ML estimates for possibly hypothetical materials (not first-principles results).

When SiW17Se36 in P-6m2, no. 187 is calculated with ML-HSE06, the predicted band gap is 0.13 eV.
We ran ML-HSE06 on AuCuF5 (gold copper fluoride) in Cmcm, no. 63 and found that its predicted band gap is 3.32 eV.
When BaCa2(PO4)2 in R-3, no. 148 is calculated with ML-HSE06, the predicted band gap is 7.46 eV.
We ran ML-HSE06 on Ag2W4O5F7 in I4/mmm, no. 139 and found that its predicted band gap is 0.00 eV.
When MgMnAlS4 (magnesium manganese aluminum sulfide) in Imma, no. 74 is calculated with ML-HSE06, the predicted band gap is 0.00 eV.
When AgGa11O12F12 in P-1, no. 2 is calculated with ML-HSE06, the predicted band gap is 2.23 eV.
We ran an ML model of an optimally tuned hybrid on LiAlC (lithium aluminum carbide) in P4/nmm, no. 129 and found that its predicted band gap is 2.80 eV.
When Fr2LiHg3Br12 (francium lithium mercury bromide) in P1, no. 1 is calculated with ML-HSE06, the predicted band gap is 1.36 eV.
We ran ML-HSE06 on CaCuRhO4 (calcium copper rhodium oxide) in Imma, no. 74 and found that its predicted band gap is 0.73 eV.
We ran ML-HSE06 on P3BrF12 in Ibca, no. 73 and found that its predicted band gap is 6.26 eV.
We ran ML-HSE06 on BaCr2RuO6 in C2/m and found that its predicted band gap is 2.04 eV.
When Mn7Cr7Te6Se6 in P21/m is calculated with ML-HSE06, the predicted band gap is 0.46 eV.